This document contains no calculations or measurements, only machine-learned estimates of what each named method would give. Some random noise has been added.

Result for MoS2 (P63/mmc) containing the Hf-on-Mo substitution and Sb substituting for S as nearest neighbours, ML-estimated HSE06 level, defect binding energy (pair and separate parts all uncharged, positive means bound): 0.0 eV.
The table lists the ML-estimated HSE06 defect-defect binding energy for a pair of adjacent defects in Al2O3 (C2/m) comprising a single Bi atom replacing O and Sb at a site normally held by O (remark: all defects neutral) as about 0.6 eV.
Note on one Na atom in an interstitial position as a nearest neighbour of the Mg-on-Sn substitution in rutile SnO2 (remark: all defects neutral): pairwise binding energy with ML-estimated HSE06 is about 3.63 eV.
Note that the ML-estimated HSE06 binding energy for the nearest-neighbour configuration of the Al_W substitutional defect and the Au_i defect in bulk 2H-WSe2 (remark: all defects neutral) is about 0.95 eV.
Turning to one H atom in place of a host O atom paired with interstitial Li at nearest-neighbour distance in θ-Al2O3, the ML-estimated HSE06 neutral complex binding energy amounts to 2.44 eV.
The ML-estimated HSE06 number for the defect-defect binding energy of 3C-SiC containing the Ti interstitial and one Mn atom in place of a host Si atom as nearest neighbours (remark: all defects neutral) is about 3.4 eV.
Result for a complex of one Sc atom in an interstitial position and the Ta_i defect at nearest-neighbour separation in polar orthorhombic HfO2, ML-estimated HSE06 level, binding energy (energy released when two neutral defects form a neutral pair): about -0.4 eV.
